Formula  Method  Remark  Result
strontium zirconate/potassium niobate heterojunction, (001) orientation, at the in-plane lattice constant of K0.5Na0.5TaO3  an ML model of a dielectric-dependent hybrid + SOC  this method failed a lab check  conduction band offset (KNbO3 relative to SrZrO3) -2.58 eV
BaHfxTi1−xO3 (x = 0.25)/potassium niobate heterojunction, (001) orientation, at the in-plane lattice constant of SrHfO3  an ML model of a dielectric-dependent hybrid + SOC  this method failed a lab check  conduction band offset (KNbO3 relative to BaHf0.25Ti0.75O3) -0.47 eV
NaTa0.25Nb0.75O3/SrTi0.75Ge0.25O3 on GdScO3(001)  an ML model of a dielectric-dependent hybrid + SOC  this method failed a lab check  conduction band offset (SrTi0.75Ge0.25O3 relative to NaTa0.25Nb0.75O3) 0.39 eV
β-Al1.5Ga0.5O3/β-Al0.25In0.5Ga1.25O3 on β-Ga2O3(010)  an ML model of a dielectric-dependent hybrid + SOC  this method failed a lab check  conduction band offset (β-Al0.25In0.5Ga1.25O3 relative to β-Al1.5Ga0.5O3) -1.77 eV
β-(AlxGa1−x)2O3 (x = 0.375)/β-Al0.75In0.5Ga0.75O3 heterojunction, (001) orientation, at the in-plane lattice constant of β-Al0.25Ga1.75O3  an ML model of a dielectric-dependent hybrid + SOC  this method failed a lab check  conduction band offset (β-Al0.75In0.5Ga0.75O3 relative to β-Al0.75Ga1.25O3) -0.61 eV
K0.5Ag0.5Ta0.5Nb0.5O3/strontium zirconate heterojunction, (001) orientation, at the in-plane lattice constant of Ba0.5Pb0.5TiO3  an ML model of a dielectric-dependent hybrid + SOC  this method failed a lab check  conduction band offset (SrZrO3 relative to K0.5Ag0.5Ta0.5Nb0.5O3) 2.18 eV
SrSnxGe1−xO3 (x = 0.75)/potassium tantalate heterojunction, (001) orientation, at the in-plane lattice constant of PbTiO3  an ML model of a dielectric-dependent hybrid + SOC  this method failed a lab check  conduction band offset (KTaO3 relative to SrSn0.75Ge0.25O3) -0.16 eV
lead titanate/KTaxNb1−xO3 (x = 0.25) heterojunction, (001) orientation, at the in-plane lattice constant of AgTaO3  an ML model of a dielectric-dependent hybrid + SOC  this method failed a lab check  conduction band offset (KTa0.25Nb0.75O3 relative to PbTiO3) -0.48 eV